Machine-learning estimates, not calculations

compound; theory; remark; result
cubic LaMg(100) covered by cubic HoTl(100); estimated r2SCAN+rVV10; -; separation work 2.04 J m⁻²
trigonal HfTe2(0001) covered by cubic YIr2(111); estimated r2SCAN+rVV10; -; separation work 1.72 J m⁻²
B2 TiTc(110) covered by fcc Al(100); estimated r2SCAN+rVV10; -; separation work 4.06 J m⁻²
R-3m B13C2(01-12) on P63/mmc Ho(10-10); estimated r2SCAN+rVV10; -; separation work 4.18 J m⁻²
C2/m NbSb2(10-1) on P-6m2 ZrTe(10-10); estimated r2SCAN+rVV10; -; separation work 0.67 J m⁻²
enargite Cu3AsS4(010) covered by tetragonal ZrO2(101); estimated r2SCAN+rVV10; -; separation work 0.73 J m⁻²
hexagonal Na3As(0001) covered by delafossite PtCoO2(0001); estimated r2SCAN+rVV10; this method failed a lab check: work of separation; separation work 2.75 J m⁻²
P6/mmm NbAu2(11-20) on P4/mmm FePd(001); estimated r2SCAN+rVV10; -; separation work 4.12 J m⁻²
trigonal HfS2(0001) covered by rhombohedral GaF3(0001); estimated r2SCAN+rVV10; -; separation work 0.16 J m⁻²
Au(111) on MgB-ended MgB2(10−14) (aluminium diboride structure); estimated r2SCAN+rVV10; this method has passed no lab check, and failed one on pairs that react; ideal work of separation (W_sep) 2.4 J m⁻²
P43212 Y2Ge2O7(001) on I41/a HfGeO4(001); estimated r2SCAN+rVV10; -; separation work 1.35 J m⁻²
orthorhombic AlO2H(100) covered by monoclinic CuAl(001); estimated r2SCAN+rVV10; this method failed a lab check: work of separation; separation work 0.67 J m⁻²
film of CuZn(110) on B-terminated MoB2(0001) (rhombohedral MoB2 structure); estimated r2SCAN+rVV10; this method has passed no lab check, and failed one on pairs that react; ideal work of separation (W_sep) 2.86 J m⁻²
Fddd TiGe2(010) on P-3m1 TiSe2(0001); estimated r2SCAN+rVV10; -; separation work 0.63 J m⁻²
W(110) on NbSi2(0001) (C40 structure); estimated r2SCAN+rVV10; this method has passed no lab check, and failed one on pairs that react; ideal work of separation (W_sep) 4.94 J m⁻²
orthorhombic ZrGe2(010) covered by fcc Ag(110); estimated r2SCAN+rVV10; -; separation work 2.03 J m⁻²